Estimated by a model fitted to DFT

Within ML-r2SCAN+rVV10, β-MoTe2 (001) on a cubic ScS (100) substrate is found to have a work of interfacial separation of 0.75 J m-2.

orthorhombic CaH2 (001) on a tetragonal SrO2 (001) substrate was studied in ML-r2SCAN+rVV10, where its work of interfacial separation equals 0.63 J m-2.

tetragonal TiAl3 (112) on a monoclinic Y2MoO6 (010) substrate was studied in ML-r2SCAN+rVV10 (remark: this method failed a lab check: work of separation), where its work of interfacial separation equals 2.18 J m-2.

Within ML-r2SCAN+rVV10, I4/mcm CuAl2(211) on C2/m Pt3Si(110) is found to have a work of interfacial separation of 3.57 J m-2.

AlB2-type YSi2 (10-10) on a bcc Na (100) substrate was studied in ML-r2SCAN+rVV10, where its work of interfacial separation equals 0.97 J m-2.

the Zr (0001)–KBr (001) interface was studied in ML-r2SCAN+rVV10 (remark: this method failed a lab check: a work of adhesion's change between two substrates), where its work of separation (WoS) equals 0.65 J m-2.

P4/nmm PrOCl(001) on Fm-3m CsH(100) was studied in ML-r2SCAN+rVV10, where its work of interfacial separation equals 0.18 J m-2.

Within ML-r2SCAN+rVV10, ZrSi2-type HfGe2 (010) on a hexagonal LiPd (10-10) substrate is found to have a work of interfacial separation of 2.91 J m-2.